| compound | space group | case | theory | remark | result |
|---|---|---|---|---|---|
| GaAsO3 | P6322 | Na on O's site | ML-DD-RSH-CAM | further charges may be stable | transition level above valence band (+1/0) 4.01 eV |
| Mn4CrCo2Mo2F22 | C2/c, no. 15 | - | ML-r²SCAN+U | - | formation energy -2.79 eV per atom |
| MgMnGa5AsRh | P-62m | (11-21) surface | ML-r2SCAN meta-GGA | - | work function 4.23 eV |
| titanium carbide (100)/1L-ZrSe3 | - | - | ML-r²SCAN+rVV10 | - | unrelaxed work of separation 0.64 J/m² |
| amorphous Ta57Te23Bi20 oxide | - | - | ML-r²SCAN+rVV10 | a learned potential made the glass | Young's modulus 69 GPa |
| LaS5 | C2, no. 5 | - | ML-r²SCAN+rVV10 | without LO-TO splitting | highest zone-center phonon frequency 537 cm⁻¹ |
| P-4m2 InGaSb2(001) [zincblende (100)] on R-3c Al2O3(01-12) | - | - | ML-r²SCAN+rVV10 with HSE06 band edges | - | valence offset (film less substrate) 4.39 eV |
| TeCO4 | P42/m, no. 84 | - | ML-HSE06+D3 | - | estimated band gap 4.60 eV |
| Rb2Pb3Br8 | R32 | - | ML-r²SCAN+rVV10 | - | mean electron effective mass 0.73 electron masses |
| Li3Tl3In8Te5Se12(001) surface | P21, no. 4 | from the bulk band edges | ML-r²SCAN+rVV10 | - | ionization potential 5.62 eV |
| CH4LaNaO7P2(010) surface | P21/c, no. 14 | - | ML-r²SCAN+rVV10 | - | surface energy 0.59 J/m² |
| Ba3Y3Co3S14 | P4/nmm | - | ML-r²SCAN+rVV10 | - | formation energy -1.56 eV per atom |